Machine-learning estimates, not calculations

We ran ML-r²SCAN+rVV10 on R-3m RbDyO2(10-14) on Fm-3m BaF2(110) and found that its work of separation W_sep is 0.61 J m-2.

We ran ML-r²SCAN+rVV10 on orthorhombic GeSe(001) on top of cubic Cu3NbSe4(100) and found that its work of separation W_sep is 0.47 J m-2.